A fitted model's guesses for real and hypothetical materials (not first-principles results).

With ML-r2SCAN+rVV10 shifted to the HSE06 gap, we obtain for MnC2Se2O6F6 (R-3) a refractive index at long wavelengths of 1.61. With ML-r²SCAN, we obtain for Bi4AuPd5 (I4, No. 79) a cohesive energy with spin-orbit coupling of 3.26 eV/atom. Calculations on Co2HgS4 (Fd-3m, No. 227) (at a temperature of 300 K) with ML-r²SCAN yield a four phonon percent of heat carrying phonons scattering of 7.8. Calculations on C4H12N6O3 (P-1) with ML-r2SCAN+rVV10 yield an elastic constant (C44) of 8.0 GPa.